A fitted model's guesses for known or invented materials (not calculations)

## Cs2SrP2O6 (No. 166)
ML-r2SCAN shifted to the HSE06 gap results
photovoltaic efficiency limit of a 0.5 μm film from direct optical transitions: 0.0 %